ML-r²SCAN+rVV10 gives a two-layer CaCl2O4 slab (remark: this method failed a lab check) a work of separation of 0.309 J/m².
ML-HSE06 gives ordered Na2SnSe0.25S1.75 in P4/nmm an electronic permittivity of 7.56.
ML-r²SCAN+rVV10 gives P63/mmc Hf3Al3C5(0001) on P63/mmc MoS2(0001) (remark: this method failed a lab check) a work of separation of 1.48 J/m².
ML-r²SCAN gives Mn14MgHf in P4/mmm an energy of formation of 0.01 eV per atom.
ML-HSE06 predicts that the (0001) facet of Ca5Sb3O12F in P63/m (from the bulk band edges) has an ionization potential of 7.28 eV.
ML-r²SCAN predicts that NiIn2Pd2Co4Sc3 in P-31m has a shear modulus of 59 GPa.
ML-r²SCAN gives the (210) facet of CuScTe in F-43m an ionization potential of 3.97 eV.
ML-PBE0 predicts that ordered LiMg0.5Zn0.5F3 in R3 (remark: without LO-TO splitting) has a top optical phonon of 545 cm⁻¹.
ML-r²SCAN gives Sn6Zn2Ho3Te4 in Pmc21 an energy of formation of -0.69 eV per atom.
ML-r²SCAN predicts that Bi-doped Cu at 900 K has a free energy of segregation to grain boundaries of -1.00 eV.
ML-r²SCAN gives the (01-12) surface of Rb2Pt(IO3)6 in R-3 a surface energy of 0.33 J/m².
ML-r²SCAN predicts that Y5Pt3 in I41/a has a shear modulus of 17.3 GPa.
ML-HSE06 gives CoCO3 in Cmcm a predicted band gap of 4.49 eV.
ML-r²SCAN+rVV10 predicts that the (105) facet of PbTm2Te in I41/amd has a work function of 3.80 eV.
ML-r²SCAN+U gives Re2NiRa4S12 in R-3m an energy of formation of -1.25 eV per atom.
ML-r²SCAN gives the (21-30) facet of Os3VB4 in P-6m2 a surface energy of 3.31 J/m².
ML-r²SCAN predicts that the (111) facet of WCaO4 in C2/c has an ionization potential of 7.46 eV.
ML-r²SCAN+rVV10 with HSE06 band edges predicts that monolayer α-In2Se3 (octahedral In down) on Ni(100) (remark: this method failed a lab check) has an electron barrier of 0.02 eV.
ML-PBEsol gives Ni6Ge in R-3m a resistivity at 300 K of 10.0 μΩ cm.
ML-r²SCAN+rVV10 gives Te2PtAuS2 in I41/amd an energy of formation of -0.13 eV per atom.
ML-r²SCAN with HSE06's shift predicts that a-P0.64Ge0.18Ga0.18 (remark: a learned potential made the glass; this method failed a lab check) has a predicted Tauc gap of 1.66 eV.
ML-r²SCAN predicts that Hg4OS3 in I4/mcm has a bulk modulus of 51.1 GPa.
ML-HSE06 with spin-orbit coupling where it matters, averaged at 300 K, over all directions gives ordered CdS0.5Se0.5 in I-42d a mean hole mass in HSE06 of 0.85 mₑ.
ML-HSE06 + SOC predicts that GaAs0.25Sb0.75/Al0.4375Ga0.5625As0.25Sb0.75 on GaSb(001) (remark: this method failed a lab check) has a hole barrier from the first layer into the second of 0.22 eV.
ML-r²SCAN+rVV10 with HSE06 band edges predicts that Pna21 MgGeN2(100) on F-43m CdTe(110) has a valence offset (film less substrate) of -1.23 eV.
ML-r²SCAN predicts that MgHfB2O6 in R-3 has a bulk modulus of 153 GPa.
ML-r²SCAN+rVV10 gives the (0001) facet of SnHf2C in P63/mmc a work function of 4.84 eV.
ML-r²SCAN+rVV10 with HSE06 band edges gives P63/mmc AlTi4N3(0001) on P4/mmm TlAlF4(001) (remark: this method failed a lab check) an electron barrier of 1.88 eV.
ML-r²SCAN predicts that SnCuLiSe4 in C2/m has a bulk modulus of 36.2 GPa.
ML-r²SCAN gives the (11-1) facet of ScOCl in P21/c a surface energy of 0.50 J/m².
ML-r²SCAN predicts that the (010) facet of CuCsO2 in Cmcm has an ionization potential of 3.32 eV.
ML-HSE06 predicts that the (010) facet of GaS in C2/m (from the bulk band edges) has an ionization potential of 6.34 eV.